# Surrogate-model predictions for possibly hypothetical materials (not first-principles results)

* LaNi₃/SiGe (001) contact: ML-r²SCAN energy per unit interface area -0.91 J/m2
* a-Ga₀.₀₄Ge₀.₁₇Sb₀.₀₄S₀.₇₅: ML-r2SCAN+D3 (remark: a learned potential made the glass) formation energy E_f -0.17 eV atom⁻¹
* Zn₂SSe (R3m), point defect V_Zn: ML-HSE06 (remark: further charges may be stable) E(0/-) - E_VBM 0.58 eV
* Y3CuGeSe7 (P63), (10-10) surface: ML-RPBE RPBE adsorption energy of OH 0.09 eV